A fitted model's guesses (not simulated directly).

[ML-r2SCAN] Sn6Ag3Ga5 in No. 62: transverse sound velocity = 1.66 km s⁻¹
[ML-r2SCAN] ZnAuPdZr in No. 216: transverse sound velocity = 1.28 km s⁻¹
[ML-r²SCAN+rVV10] C10H15LiO2Cr in No. 2: transverse sound velocity = 1.95 km s⁻¹
[ML-r2SCAN] Zn6Ag6Y in No. 71: transverse sound velocity = 1.92 km s⁻¹
[ML-r2SCAN] GaLa3O6 in No. 36: transverse sound velocity = 2.77 km s⁻¹
[ML-r2SCAN] Cs2TlAl3F12 in R-3m: transverse sound velocity = 2.38 km s⁻¹
[ML-r2SCAN] Nd4Si3S12 in R3c: transverse sound velocity = 2.16 km s⁻¹
[ML-r2SCAN] Y2Ru3Cu in R-3m: transverse sound velocity = 1.96 km s⁻¹